* ZnGa2SnAs4(001) surface (I-42m), from the bulk band edges: ML-HSE06 hybrid DFT ionization potential 4.98 eV
* NaBeSi4TeAs3 (Pm), (12-1) surface, from the bulk band edges: ML-HSE06 hybrid DFT ionization potential 4.99 eV
* Na2Li4Pd3O6(001) surface (Immm), from the bulk band edges: ML-HSE06 hybrid DFT ionization potential 3.13 eV
* GeS2 (P63/mmc), (10-10) surface, from the bulk band edges: ML-HSE06 hybrid DFT ionization potential 6.81 eV
* B2Po2O7 (C2/m), (151) surface, from the bulk band edges: ML-r2SCAN meta-GGA ionization potential 5.94 eV
* FeNb3O9(110) surface (Pmc21), from the bulk band edges: ML-r2SCAN meta-GGA ionization potential 7.56 eV
* Sr4CrAgAs2Se3 (P-3m1), (0001) surface, from the bulk band edges: ML-HSE06 hybrid DFT ionization potential 4.49 eV
* InScO3(211) surface (Pnma), from the bulk band edges: ML-HSE06 hybrid DFT ionization potential 7.51 eV
* NaGeNbO5(041) surface (C2/c), from the bulk band edges: ML-r2SCAN meta-GGA ionization potential 7.80 eV
* FeNbMoO7 (P-1), (11-2) surface, from the bulk band edges: ML-r2SCAN+U ionization potential 7.83 eV
* BaGeTeO6(0001) surface (P312), from the bulk band edges: ML-r2SCAN meta-GGA ionization potential 4.39 eV
* Ba2Fe2GeO7(001) surface (Cc), from the bulk band edges: ML-r2SCAN+U ionization potential 5.69 eV
* beryllium tungstate (BeWO4) (P2/c), (001) facet, from the bulk band edges: ML-HSE06 hybrid DFT ionization potential 9.30 eV
* Fr3VCl6·4H2O (Immm), (103) surface, from the bulk band edges: ML-r2SCAN+U ionization potential 5.51 eV
* YBiF6 (Fm-3m), (311) surface, from the bulk band edges: ML-r2SCAN meta-GGA ionization potential 8.24 eV
* BaBiO2Br(130) surface (Cmcm), from the bulk band edges: ML-r2SCAN meta-GGA ionization potential 5.14 eV
* Zr2SH6 (P-1), (01-1) surface, from the bulk band edges: ML-r2SCAN+U ionization potential 5.48 eV
* Ba8Si3Sb4O24(001) surface (I4/mmm), from the bulk band edges: ML-HSE06 hybrid DFT ionization potential 4.90 eV
* orthorhombic gadolinium orthochromite(010) surface, from the bulk band edges: ML-HSE06 hybrid DFT ionization potential 5.67 eV
* LiBe4P3(001) surface (I4mm), from the bulk band edges: ML-HSE06 hybrid DFT ionization potential 4.10 eV
* CsCl-type barium sulphide(111) surface, from the bulk band edges: ML-HSE06 hybrid DFT ionization potential 4.34 eV
* Sr2Zn2Sb2O(11-22) surface (P63/mmc), from the bulk band edges: ML-HSE06 hybrid DFT ionization potential 3.80 eV
* K4PbO4(010) surface (P-1), from the bulk band edges: ML-HSE06 hybrid DFT ionization potential 4.49 eV
* Rb2Na2GeRh2S9(010) surface (C2/m), from the bulk band edges: ML-r2SCAN+rVV10 ionization potential 4.56 eV